an ML model of the study of adsorption in HSE06+D4 (starting from r2SCAN+rVV10's structures) predicts that the Rh16Mg6S7(111) surface [Fm-3m, No. 225] has an adsorption energy of S by HSE06+D4 of -2.14 eV. ML-r2SCAN+rVV10 with HSE06 band edges predicts that Ag_Ta in Ag3TaK2TeS7 [P-1, No. 2] (remark: further charges may be stable) has a transition level above valence band (0/-1) of 0.74 eV.